Estimated by a model fitted to DFT

formula & space group & system & functional & result \\
\hline
bixbyite In$_{2}$O$_{3}$ & Ia$\bar{3}$ & $\mathrm{Si_{In}}$-$\mathrm{K_{i}}$ & ML-predicted HSE06 & E$_{bind}$ (neutral defects, positive means attraction) 0.1 eV \\
HfO$_{2}$ & Pca2$_{1}$ & $\mathrm{As_{Hf}}$-$\mathrm{K_{i}}$ & ML-predicted HSE06 & E$_{bind}$ (neutral defects, positive means attraction) 3.4 eV \\
c-Si & - & $\mathrm{Pd_{Si}}$-$\mathrm{Fe_{i}}$ & ML-estimated HSE06 & E$_{bind}$ ($\mathrm{Pd_{Si}}^{-1}$ + $\mathrm{Fe_{i}}^{0}$ -> ($\mathrm{Pd_{Si}}$-$\mathrm{Fe_{i}}$)$^{-1}$, positive means attraction) 0.88 eV \\
α-BeO & - & $\mathrm{Li_{Be}}$-$\mathrm{Zn_{Be}}$ & estimated HSE06 & E$_{bind}$ (Fermi energy at mid-gap, positive means attraction) -0.05 eV \\
monoclinic Ga$_{2}$O$_{3}$ & - & $\mathrm{Ge_{Ga}}$-$\mathrm{Zn_{Ga}}$ & ML-predicted HSE06 & E$_{bind}$ (Fermi energy at mid-gap, positive means attraction) 0.52 eV \\
theta-Al$_{2}$O$_{3}$ & - & $\mathrm{F_{O}}$-$\mathrm{Ta_{Al}}$ & estimated HSE06 & E$_{bind}$ (Fermi energy at mid-gap, positive means attraction) -1.15 eV \\
InGaZnO$_{4}$ & P2/m & $\mathrm{N_{O}}$-$\mathrm{Ta_{In}}$, ordered alloy & estimated HSE06 & E$_{bind}$ ($\mathrm{N_{O}}^{0}$ + $\mathrm{Ta_{In}}^{+2}$ -> ($\mathrm{N_{O}}$-$\mathrm{Ta_{In}}$)$^{+2}$, positive means attraction) -0.17 eV \\
4H-SiC & - & chlorine–vacancy pair moving on the silicon sublattice, q = +1 & ML-estimated r2SCAN & migration barrier 5.47 eV \\
zinc-blende InP & - & migration of the vanadium interstitial, q = +2 & ML-estimated r2SCAN & migration barrier 1.34 eV \\
GaAs & F-43m & Cr migration by the interstitial mechanism, zinc-blende, charge +2 & ML-HSE06 & migration barrier 0.74 eV \\
α-quartz GeO2 & P3121 & Cd on Ge's site next to Hf on Ge's site & ML-estimated HSE06 & E$_{bind}$ (neutral defects, positive means attraction) 0.59 eV \\
rhombohedral LaAlO3 & R-3c & In on La's site next to Lu on Al's site & ML-estimated HSE06 & E$_{bind}$ ($\mathrm{In_{La}}^{0}$ + $\mathrm{Lu_{Al}}^{0}$ -> ($\mathrm{In_{La}}$-$\mathrm{Lu_{Al}}$)$^{0}$, positive means attraction) 0.32 eV \\
2H-WSe$_{2}$ & - & $\mathrm{P_{Se}}$-$\mathrm{S_{Se}}$ & ML-estimated HSE06 & E$_{bind}$ ($\mathrm{P_{Se}}^{0}$ + $\mathrm{S_{Se}}^{0}$ -> ($\mathrm{P_{Se}}$-$\mathrm{S_{Se}}$)$^{0}$, positive means attraction) -0.02 eV \\
Ge-I & - & $\mathrm{Al_{Ge}}$-$\mathrm{Zn_{Ge}}$ & ML-HSE06 & E$_{bind}$ (neutral defects, positive means attraction) -0.13 eV \\
BN & F$\bar{4}$3m & $\mathrm{Ge_{B}}$-$\mathrm{Sn_{B}}$ & estimated HSE06 & E$_{bind}$ (neutral defects, positive means attraction) 1.41 eV \\
wurtzite AlN & P6$_{3}$mc & $\mathrm{Mn_{Al}}$-$\mathrm{S_{N}}$ & estimated HSE06 & E$_{bind}$ ($\mathrm{Mn_{Al}}^{-1}$ + $\mathrm{S_{N}}^{0}$ -> ($\mathrm{Mn_{Al}}$-$\mathrm{S_{N}}$)$^{-1}$, positive means attraction) 0.92 eV \\